CdS0.25Te0.75/Zn0.4375Mg0.5625Te on Cd0.5Mg0.5Te(110) / ML-HSE06 + SOC (remark: this method failed a lab check) / valence band offset ΔE_v (positive if lower in Zn0.4375Mg0.5625Te) 0.20 eV
interface of Ge0.28125Si0.71875 with Ni grown on Si0.5Ge0.5(110) / ML-HSE06 + SOC (remark: this method failed a lab check) / valence band offset ΔE_v (positive if lower in Ni) 0.42 eV
Si0.53125Ge0.4375Sn0.03125/Si0.71875Ge0.28125 on GaAs(001) / ML-HSE06 + SOC (remark: this method failed a lab check) / valence band offset ΔE_v (positive if lower in Si0.71875Ge0.28125) 0.11 eV
interface of Cd0.125Zn0.875Se with Zn0.5625Mg0.4375S0.1875Se0.8125 grown on Zn0.75Cd0.25Se(001) / ML-HSE06 + SOC (remark: this method failed a lab check) / valence band offset ΔE_v (positive if lower in Zn0.5625Mg0.4375S0.1875Se0.8125) 0.46 eV